formula & method & barrier height Φ$_{Bn}$ [eV] \\
\hline
iridium (001)–magnesium gallate (001) interface & ML-r²SCAN+rVV10 with HSE06 band edges & 1.98 \\
iridium (111)–aluminum fluoride (10$\bar{1}$0) interface & ML-r²SCAN+rVV10 with HSE06 band edges & 3.09 \\
Pb(111) on LiTaO3(11−20) (lithium niobate structure) & ML-r²SCAN+rVV10 with HSE06 band edges & 0.94 \\
rhodium (111)–tantalum pentoxide (100) interface & ML-r²SCAN+rVV10 with HSE06 band edges & 1.21 \\
thallium (0001)–sodium tantalate (120) interface & ML-r²SCAN+rVV10 with HSE06 band edges & -0.12 \\
platinum (001)–sodium oxide (111) interface & ML-r²SCAN+rVV10 with HSE06 band edges & 2.57 \\
CuPd (110)–4H-type silicon carbide (10$\bar{1}$0) interface & ML-r²SCAN+rVV10 with HSE06 band edges & 1.86 \\
cerium (001)–potassium bromide (001) interface & ML-r²SCAN+rVV10 with HSE06 band edges & 0.96 \\
In(101) on LiTaO3(11−20) (lithium niobate structure) & ML-r²SCAN+rVV10 with HSE06 band edges & 0.92 \\
palladium (111)–sodium oxide (111) interface & ML-r²SCAN+rVV10 with HSE06 band edges & 2.62 \\
bismuth (0001)–magnesium titanate (0001) interface & ML-r²SCAN+rVV10 with HSE06 band edges & 2.55 \\
TiAl(101) on GeO2(100) (rutile structure) & ML-r²SCAN+rVV10 with HSE06 band edges & 0.04 \\
calcium (111)–tin dioxide (110) interface & ML-r²SCAN+rVV10 with HSE06 band edges & -0.61 \\
molybdenum (110)–Ca-terminated calcium stannate (010) interface & ML-r²SCAN+rVV10 with HSE06 band edges & 0.07 \\
lead (001)–Ti-terminated calcium titanate (010) interface & ML-r²SCAN+rVV10 with HSE06 band edges & 0.40 \\
gold (111)–lithium oxide (110) interface & ML-r²SCAN+rVV10 with HSE06 band edges & 4.33 \\